# ML estimates for real and hypothetical materials

interface of In₀.₁₈₇₅Al₀.₈₁₂₅As₀.₀₆₂₅P₀.₉₃₇₅ with GaAs₀.₁₂₅P₀.₈₇₅, (110) orientation, at the in-plane lattice constant of GaP
functional: ML-HSE06 + spin-orbit coupling
remark: this method failed a lab check
E_v(first layer) - E_v(second layer): -0.37 eV

interface of In₀.₃₁₂₅Ga₀.₆₈₇₅As₀.₅₆₂₅Sb₀.₄₃₇₅ with In₀.₂₅Al₀.₀₆₂₅Ga₀.₆₈₇₅P, (001) orientation, at the in-plane lattice constant of GaAs
functional: ML-HSE06 + spin-orbit coupling
remark: this method failed a lab check
E_v(first layer) - E_v(second layer): 1.14 eV

interface of zinc sulfide with zinc sulfide, (001) orientation, at the in-plane lattice constant of In₀.₁₈₇₅Al₀.₈₁₂₅P
functional: ML-HSE06 + spin-orbit coupling
remark: this method failed a lab check
E_v(first layer) - E_v(second layer): -0.01 eV

interface of InAs₀.₈₇₅P₀.₁₂₅ with In₀.₃₁₂₅Al₀.₆₈₇₅As₀.₈₇₅Sb₀.₁₂₅, (110) orientation, at the in-plane lattice constant of InAs
functional: ML-HSE06 + spin-orbit coupling
remark: this method failed a lab check
E_v(first layer) - E_v(second layer): -0.03 eV

interface of gallium antimonide with gallium arsenide, (001) orientation, at the in-plane lattice constant of GaAs
functional: ML-HSE06 + spin-orbit coupling
remark: this method failed a lab check
E_v(first layer) - E_v(second layer): 1.15 eV

interface of In₀.₃₁₂₅Ga₀.₆₈₇₅As₀.₁₈₇₅Sb₀.₈₁₂₅ with In₀.₇₅Al₀.₂₅As, (001) orientation, at the in-plane lattice constant of GaSb
functional: ML-HSE06 + spin-orbit coupling
remark: this method failed a lab check
E_v(first layer) - E_v(second layer): 0.60 eV

CdS0.3125Se0.6875/Zn0.375Cd0.25Mg0.375Se on Zn0.125Cd0.875Se(001)
functional: ML-HSE06 + spin-orbit coupling
remark: this method failed a lab check
E_v(first layer) - E_v(second layer): 0.06 eV

interface of In₀.₁₂₅Ga₀.₈₇₅As₀.₃₁₂₅Sb₀.₆₈₇₅ with In₀.₅Al₀.₀₆₂₅Ga₀.₄₃₇₅As, (001) orientation, at the in-plane lattice constant of GaAs
functional: ML-HSE06 + spin-orbit coupling
remark: this method failed a lab check
E_v(first layer) - E_v(second layer): 0.77 eV

GaSb/In0.4375Al0.125Ga0.4375As0.9375P0.0625 on GaSb(110)
functional: ML-HSE06 + spin-orbit coupling
remark: this method failed a lab check
E_v(first layer) - E_v(second layer): 0.51 eV

interface of Al₀.₃₁₂₅Ga₀.₆₈₇₅Sb with magnesium selenide, (001) orientation, at the in-plane lattice constant of InP
functional: ML-HSE06 + spin-orbit coupling
remark: this method failed a lab check
E_v(first layer) - E_v(second layer): 2.54 eV

interface of gallium phosphide with In₀.₀₆₂₅Al₀.₉₃₇₅As, (001) orientation, at the in-plane lattice constant of GaAs
functional: ML-HSE06 + spin-orbit coupling
remark: this method failed a lab check
E_v(first layer) - E_v(second layer): 0.22 eV

In0.25Ga0.75As/Zn0.5Cd0.5S on InP(110)
functional: ML-HSE06 + spin-orbit coupling
remark: this method failed a lab check
E_v(first layer) - E_v(second layer): 1.35 eV

interface of In₀.₆₂₅Al₀.₂₅Ga₀.₁₂₅As with Cd₀.₆₈₇₅Mg₀.₃₁₂₅S₀.₈₇₅Se₀.₁₂₅, (110) orientation, at the in-plane lattice constant of InP
functional: ML-HSE06 + spin-orbit coupling
remark: this method failed a lab check
E_v(first layer) - E_v(second layer): 1.50 eV

interface of gallium antimonide with MgSe₀.₆₈₇₅Te₀.₃₁₂₅, (001) orientation, at the in-plane lattice constant of GaAs
functional: ML-HSE06 + spin-orbit coupling
remark: this method failed a lab check
E_v(first layer) - E_v(second layer): 1.95 eV

interface of In₀.₅Ga₀.₅Sb with In₀.₆₂₅Al₀.₃₇₅As, (001) orientation, at the in-plane lattice constant of GaSb
functional: ML-HSE06 + spin-orbit coupling
remark: this method failed a lab check
E_v(first layer) - E_v(second layer): 0.81 eV

In0.3125Al0.6875As/GaAs0.75Sb0.25 on InP(001)
functional: ML-HSE06 + spin-orbit coupling
remark: this method failed a lab check
E_v(first layer) - E_v(second layer): -0.63 eV